Neural-network predictions for materials that may not exist (not calculations):

AgTaO$_3$/CaZrO$_3$ heterojunction, strained to SrTiO$_3$ (001) / an ML model of a dielectric-dependent hybrid with spin–orbit coupling (remark: this method failed a lab check) / barrier height for electrons going from the first layer to the second layer 2.0 eV
AgGaSe$_4$Zn$_2$ (space group I-42m, no. 121), $\mathrm{Ag_{i}}$ migration, ion charge: 1, path: the easiest / ML-HSE06 on a learned potential's paths / E$_m$ 0.2 eV
Rb3TbV2O8 (space group P-3m1) / ML-r²SCAN / static k value 12
As$_3$Ru (space group Im-3, no. 204), (110) surface / ML-r²SCAN / work function 4.8 eV
Co$_4$Rh$_4$Si (space group I4/mmm, no. 139) / ML-r²SCAN / electrical resistivity at 300 K 18 μΩ-cm
calcium sulfate (space group I4$_1$/amd, no. 141), (100) surface / ML-r²SCAN / ionization energy 7.7 eV
Be solute in Pt at 700 K / ML-r²SCAN / free energy of grain boundary segregation -0.4 eV
Au$_3$Co$_2$V$_3$ (space group P-62m, no. 189) / ML-r²SCAN / E$_{form}$ 0.0 eV per atom
amorphous 55.6SiO$_2$·24.6ZnO·7Al$_2$O$_3$·12.8TiO$_2$ / ML-r²SCAN+rVV10 (remark: a learned potential made the glass) / ρ 3.0 g/cm^3
As$_8$GaO$_{32}$Sc$_7$ (space group P-4m2, no. 115) / ML-r²SCAN / valence-band hole effective mass 4 m_0
As$_7$Ga$_2$In$_3$Sr$_3$ (space group I4$_1$/acd, no. 142), Mn at the Ga position, in the growth that favours it most / ML-r²SCAN+rVV10 with HSE06 band edges (remark: further charges may be stable) / formation energy with the Fermi level at midgap 0.3 eV
Au$_6$Ga$_4$Pd$_3$Zr$_3$ (space group P4mm, no. 99) / ML-r²SCAN / shear modulus G 38 GPa
BaHf$_{0.25}$Ti$_{0.75}$O$_3$/KTa$_{0.5}$Sb$_{0.5}$O$_3$ heterojunction, strained to YInO$_3$ (001) / an ML model of a dielectric-dependent hybrid with spin–orbit coupling (remark: this method failed a lab check) / barrier height for holes going from the first layer to the second layer 0.5 eV
amorphous Fe63Ta15C9B13 / ML-r²SCAN (remark: a learned potential made the glass) / E$_{form}$ 0.1 eV per atom
CrOS$_2$Y (space group Pnma, no. 62) / ML-r²SCAN / direction-averaged coefficient of linear thermal expansion (CLTE) at room temperature 9 10⁻⁶/K
amorphous 80.2SiO$_2$·16.8Ta$_2$O$_5$·3B$_2$O$_3$ / ML-r²SCAN+rVV10 (remark: a learned potential made the glass) / elastic modulus (E) 65 GPa
BaYZn3CoO7 (space group Cmc21) / ML-HSE06, on the structure from r²SCAN+U / electronic contribution to the dielectric constant 4.0
magnesium titanate (space group R-3, no. 148), In at the Mg position, in the growth that favours it most / ML-r²SCAN with HSE06 band edges (remark: further charges may be stable) / formation energy with the Fermi level at midgap -0.7 eV
Rh(111)/YB$_6$(111) interface / ML-r²SCAN+rVV10 (remark: this method failed a lab check) / interface separation energy 3.5 J/m^2
AlLiO$_4$Si (space group Pc, no. 7) / ML-r²SCAN / shear modulus G 45 GPa
Ag$_2$GeSe$_2$Te (space group Imm2, no. 44) / ML-r²SCAN+rVV10 / estimated band gap 0.0 eV
Zn2PdO4 (space group Cmmm), (201) surface, from the bulk band edges / ML-r²SCAN / ionization energy 6.1 eV
NaNbO3/CaZrO3 on Sr0.5Pb0.5SnO3(001) / an ML model of a dielectric-dependent hybrid with spin–orbit coupling (remark: this method failed a lab check) / barrier height for electrons going from the first layer to the second layer 2.4 eV
I solute in Cu at 450 K / ML-r²SCAN / free energy of grain boundary segregation -1.3 eV
LuMgGaS4 (space group Imma) / ML-r²SCAN and r²SCAN+rVV10 / static k value 12
HfIn$_2$PtRh$_3$Zr$_2$ (space group P3m1, no. 156) / ML-r²SCAN / E$_{form}$ -0.9 eV per atom
NaTa$_{0.25}$Nb$_{0.75}$O$_3$/KTaO$_3$ heterojunction, strained to KNbO$_3$ (001) / an ML model of a dielectric-dependent hybrid with spin–orbit coupling (remark: this method failed a lab check) / barrier height for holes going from the first layer to the second layer 0.2 eV
AlGaAs$_2$(112) [P-4m2] [zincblende (110)]/PrFeO$_3$(11-20) [R3c] heterointerface / ML-r²SCAN+rVV10 with HSE06 band edges (remark: 4f levels left out) / barrier height for holes going from the film to the substrate 2.6 eV
AgO$_2$Sc (space group I4/mmm, no. 139) / ML-r²SCAN / incompressibility 137 GPa
a-Hf$_{0.83}$Zr$_{0.09}$Si$_{0.08}$O$_{1.714}$N$_{0.19}$ / ML-r²SCAN+rVV10 (remark: a learned potential made the glass) / elastic modulus (E) 148 GPa
La$_2$Pt$_7$Sc$_6$Zn$_{10}$ (space group Pm, no. 6) / ML-r²SCAN / plasma energy 3.0 eV
a-As$_{16}$Se$_{84}$ / ML-r²SCAN+D3 (remark: a learned potential made the glass) / E$_{form}$ 0.1 eV per atom